{"compound": "LaGa0.5Y0.5O3/lanthanum scandate (substrate: CaZr0.75Ti0.25O3(001))", "method": "an ML model of a dielectric-dependent hybrid + SOC", "remark": "this method failed a lab check", "ΔEc (LaScO3 relative to LaGa0.5Y0.5O3) [eV]": -0.5}
{"compound": "β-Al0.75In0.5Ga0.75O3/β-AlIn0.25Ga0.75O3 (substrate: β-Y1.25Lu0.75O3(010))", "method": "an ML model of a dielectric-dependent hybrid + SOC", "remark": "this method failed a lab check", "ΔEc (β-AlIn0.25Ga0.75O3 relative to β-Al0.75In0.5Ga0.75O3) [eV]": 0.6}
{"compound": "β-(Al0.375Ga0.625)2O3/β-Al1.5In0.25Ga0.25O3 (substrate: β-Al0.75Ga1.25O3(010))", "method": "an ML model of a dielectric-dependent hybrid + SOC", "remark": "this method failed a lab check", "ΔEc (β-Al1.5In0.25Ga0.25O3 relative to β-Al0.75Ga1.25O3) [eV]": 0.2}
{"compound": "β-Al0.75Ga1.25O3/β-Al0.75In0.5Ga0.75O3 on β-Al0.5Ga1.5O3(010)", "method": "an ML model of a dielectric-dependent hybrid + SOC", "remark": "this method failed a lab check", "ΔEc (β-Al0.75In0.5Ga0.75O3 relative to β-Al0.75Ga1.25O3) [eV]": -0.9}
{"compound": "β-Al0.75In0.5Ga0.75O3/β-Al1.5In0.25Ga0.25O3 (substrate: β-Al1.25In0.5Ga0.25O3(001))", "method": "an ML model of a dielectric-dependent hybrid + SOC", "remark": "this method failed a lab check", "ΔEc (β-Al1.5In0.25Ga0.25O3 relative to β-Al0.75In0.5Ga0.75O3) [eV]": 0.8}
{"compound": "BiAlO3/La0.5Bi0.5Sc0.5In0.5O3 on NaSbO3(001)", "method": "an ML model of a dielectric-dependent hybrid + SOC", "remark": "this method failed a lab check", "ΔEc (La0.5Bi0.5Sc0.5In0.5O3 relative to BiAlO3) [eV]": 1.2}
{"compound": "YGa0.75Sc0.25O3/LaAl0.75Ga0.25O3 (substrate: YGa0.75Sc0.25O3(001))", "method": "an ML model of a dielectric-dependent hybrid + SOC", "remark": "this method failed a lab check", "ΔEc (LaAl0.75Ga0.25O3 relative to YGa0.75Sc0.25O3) [eV]": -0.7}
{"compound": "Ba0.5Sr0.5Zr0.5Sn0.5O3/Ba0.5Pb0.5Zr0.5Hf0.5O3 (substrate: Ba0.5Pb0.5Zr0.5Hf0.5O3(001))", "method": "an ML model of a dielectric-dependent hybrid + SOC", "remark": "this method failed a lab check", "ΔEc (Ba0.5Pb0.5Zr0.5Hf0.5O3 relative to Ba0.5Sr0.5Zr0.5Sn0.5O3) [eV]": -1.1}